Machine-learning estimates, not calculations

Crystal, Theory, Remark, Result
Ba(110) on Ca-terminated CaTiO3(010), surrogate r²SCAN+rVV10, this method failed a lab check: a work of adhesion's change between two substrates, work of separation (WoS) 0.53 J/m^2
Rb2O(111) with a CdTe(111)A overlayer, surrogate r²SCAN+rVV10, -, work of interfacial separation 0.84 J/m^2
P63/mcm Hf5Al3N(0001) on Im-3m Ta(100), surrogate r²SCAN+rVV10, -, work of interfacial separation 4.22 J/m^2
Pm-3m CoGa(110) on I41/amd Mg2NF(001), surrogate r²SCAN+rVV10, this method failed a lab check: work of separation, work of interfacial separation 1.23 J/m^2
FeCo(110) with a WN(0001) overlayer, surrogate r²SCAN+rVV10, -, work of interfacial separation 5.86 J/m^2
Sc(0001) on Mg-ended KMgF3(001) (cubic perovskite structure), surrogate r²SCAN+rVV10, this method failed a lab check: a work of adhesion's change between two substrates, work of separation (WoS) 0.9 J/m^2
TiSi2(010) (Cmcm) with a TaC(100) overlayer, surrogate r²SCAN+rVV10, -, work of interfacial separation 2.67 J/m^2
AlPO4(0001) with a NiS(10-11) overlayer, surrogate r²SCAN+rVV10, this method failed a lab check: work of separation, work of interfacial separation 0.82 J/m^2
TmTl(110) with a Mo(110) overlayer, surrogate r²SCAN+rVV10, -, work of interfacial separation 3.08 J/m^2
CuInS2(110) with a Cu3NbSe4(110) overlayer, surrogate r²SCAN+rVV10, -, work of interfacial separation 0.75 J/m^2
ε-GaSe(0001) with an AuSn(10-10) overlayer, surrogate r²SCAN+rVV10, this method failed a lab check: work of separation, work of interfacial separation 0.29 J/m^2
P63/mmc AuSn(10-10) on Pm-3m LaZn(100), surrogate r²SCAN+rVV10, -, work of interfacial separation 2.39 J/m^2
MnAl(001) with a Ta2B(101) overlayer, surrogate r²SCAN+rVV10, -, work of interfacial separation 4.58 J/m^2
BiAlO3(11-20) with a MgI2(01-11) overlayer, surrogate r²SCAN+rVV10, -, work of interfacial separation 0.79 J/m^2
Fe(110) on TiSi(110), surrogate r²SCAN+rVV10, "this method has passed no lab check, and failed one on pairs that react", work of separation (WoS) 3.53 J/m^2
P63/mmc V2AlC(0001) on Pn-3m Cu2O(111), surrogate r²SCAN+rVV10, this method failed a lab check: work of separation, work of interfacial separation 3.91 J/m^2